Within ML-DFT (r2SCAN), tetragonal RhPtGa₂ (space group P4/mmm) is found to have a cohesive energy with spin-orbit coupling of 4.57 eV/atom.

Within ML-DFT (r2SCAN), triclinic ZnAs (space group P1̄) is found to have a rms Fermi velocity of 3.85 ×10⁵ m/s.